Na4Cu3FeO8 (R-3m) / ML-r2SCAN+U, with HSE06's ε∞ / static k value: 12.4